| Compound | Symmetry | Case | Functional | Remark | Result |
|---|---|---|---|---|---|
| Mn₂NiS₄ | Imm2 | - | ML-DFT-r2SCAN | - | shear elastic modulus 30.4 GPa |
| amorphous Si48Al36Sc16 oxynitride with 34% N | - | - | an ML model of a learned potential | - | volumetric mass density 2.94 g/cc |
| TaMo7 | P-6m2 | Mo and Ta on each other's sites, charge: 0 | ML-DFT-r2SCAN | - | close anti-site pair energy -0.05 eV |
| La2Bi2S3O3 | P-3m1 | - | ML-r²SCAN, with HSE06's ε∞ | - | static k value 62.1 |
| monolayer MoSe₂/TaN (100) | - | - | ML-r²SCAN+rVV10 | - | unrelaxed W_sep 1.36 J/m2 |
| DyRbS₂ | R-3m | - | ML-DFT-HSE06 | - | high-frequency dielectric constant 4.35 |
| Na₂TmCO₇V | P2₁/m | - | ML-DFT-r2SCAN | - | hole eff. mass 11.3 m_e |
| HfN on CdS (000-1) | - | - | ML-DFT-r2SCAN | - | interface energy 0.16 J/m2 |
| BaCa(CO3)2 | P321 | Ca on Ba's site | ML-r²SCAN with HSE06 band edges | further charges may be stable | transition level ε(+/0) measured from the VBM 0.96 eV |
| V₃HfS₆ | P6₃22 | - | ML-DFT-r2SCAN | - | bulk elastic modulus 76 GPa |
| C₄H₅ClN₂O₄(001) | P2₁/c | from the bulk band edges | ML-DFT-HSE06 | - | IP 7.69 eV |
| GaInMgSe₂S₂ | Imma | - | ML-DFT-r2SCAN | - | static k value 13.4 |
| amorphous In34C36H25N5 at 2.366 g/cm³ | - | - | ML-r²SCAN+rVV10 | a learned potential made the glass | tensile modulus 124 GPa |
| MgHfC₃N₆ | R3c | - | ML-DFT-HSE06 | - | ΔHf -0.53 eV/atom |
| IrCaCs₂O₄ | P2/m | - | ML-DFT-HSE06 | - | predicted bandgap 1.61 eV |
| Pd₅Ni₆B₆ | Amm2 | - | ML-DFT-r2SCAN | - | shear elastic modulus 71 GPa |
| Pa-3 RuTe2(110) on Fm-3m ZrO2(110) | - | - | ML-r²SCAN+rVV10 with HSE06 band edges | - | valence band lineup (RuTe₂ measured from ZrO₂) 2.00 eV |
| BaCs₂SiO₄ | P2₁/c | Si vacancy diffusion, ion charge: 3, path: the easiest | ML-HSE06 on a learned potential's paths | - | activation energy for migration 2.07 eV |
| Au₁₂Pb₂Zn₈Zr₃ | C2/c | - | ML-DFT-r2SCAN | - | ΔHf -0.33 eV/atom |
| Nb₃Sc₆C₈(010) | P-1 | - | ML-r²SCAN+rVV10 | - | work function Φ 3.77 eV |
| Ni₃Sn₄ (100)/LiI (100) stack | - | - | ML-r²SCAN+rVV10 | this method failed a lab check | work of separation W_sep 0.74 J/m2 |
| K5Hf4SnBSe14 | C2 | - | ML-QSGW | - | predicted bandgap 2.56 eV |
| Bi-doped Mo at 800 K | - | - | ML-DFT-r2SCAN | - | GB segregation free energy -1.61 eV |
| Tl3AsS3 | R3m | - | ML-DFT-HSE06 | - | high-frequency dielectric constant 8.4 |